Formula	Symmetry	Case	Functional	Remark	Result
triclinic Sn3Tl4Li2O13	P1, No. 1	thallium vacancy (V_{Tl})	ML-r2SCAN with HSE06 band edges	further charges may be stable	trap level Et − Ev (0/+) 1.29 eV
GaAs/SiGe (40.625% Ge) heterostructure on a (110) Si substrate	-	-	ML-HSE06 + SOC	this method failed a lab check	Ec(second layer) - Ec(first layer) -0.21 eV
W2C(101) on top of tetragonal ZrO2(001), coincidence cell 3	-	-	ML-r2SCAN+rVV10 with HSE06 band edges	this method failed a lab check	Schottky barrier height for electrons 1.36 eV
orthorhombic RuBrF3	Cmmm, No. 65	-	ML-r2SCAN+rVV10	without LO-TO splitting	top zone-centre optical mode 590 cm-1